Approximate values from a learned model for materials that may not exist

When Sn₂PTe₂ (2L) is calculated with ML-r2SCAN+rVV10 (remark: this method failed a lab check), the separation energy per unit area is 0.343 J/m2. We ran ML-r2SCAN+rVV10 on Sb₂Se₂O (2L) (remark: this method failed a lab check) and found that its separation energy per unit area is 0.327 J/m2. When ThSe₃ (2L) is calculated with ML-r2SCAN+rVV10 (remark: this method failed a lab check), the separation energy per unit area is 0.277 J/m2. When WLi₂Se₄ (2L) is calculated with ML-r2SCAN+rVV10 (remark: this method failed a lab check), the separation energy per unit area is 0.212 J/m2. We ran ML-r2SCAN+rVV10 on Ca₃Cu₂O₄Br₂ (2L) (remark: this method failed a lab check) and found that its separation energy per unit area is 0.301 J/m2. When Sr₂CoO₂Br₂ (2L) is calculated with ML-r2SCAN+rVV10 (remark: this method failed a lab check), the separation energy per unit area is 0.334 J/m2. When bilayer CuSe2Cl is calculated with ML-r2SCAN+rVV10 (remark: this method failed a lab check), the separation energy per unit area is 0.284 J/m2. We ran ML-r2SCAN+rVV10 on two-layer 1T′-ZnTe₂ (remark: this method failed a lab check) and found that its separation energy per unit area is 0.349 J/m2. When TaCrTe₃ (2L) is calculated with ML-r2SCAN+rVV10 (remark: this method failed a lab check), the separation energy per unit area is 0.334 J/m2. We ran ML-r2SCAN+rVV10 on CaHI (2L) (remark: this method failed a lab check) and found that its separation energy per unit area is 0.229 J/m2. We ran ML-r2SCAN+rVV10 on CaCl₂O₄ (2L) (remark: this method failed a lab check) and found that its separation energy per unit area is 0.309 J/m2. We ran ML-r2SCAN+rVV10 on GaMoTe (2L) (remark: this method failed a lab check) and found that its separation energy per unit area is 0.360 J/m2. When bilayer Cd(SH)2 is calculated with ML-r2SCAN+rVV10 (remark: this method failed a lab check), the separation energy per unit area is 0.301 J/m2. We ran ML-r2SCAN+rVV10 on bilayer HfNCl (remark: this method failed a lab check) and found that its separation energy per unit area is 0.251 J/m2. When bilayer Ti2SbTe2 is calculated with ML-r2SCAN+rVV10 (remark: this method failed a lab check), the separation energy per unit area is 0.382 J/m2. When CaHCl (2L) is calculated with ML-r2SCAN+rVV10 (remark: this method failed a lab check), the separation energy per unit area is 0.363 J/m2.